Surrogate-model predictions

film of ScVO4(101) on CaF2(110) by ML-estimated r²SCAN+rVV10 → work per unit area to separate the interface into two free surfaces 1.12 J/m²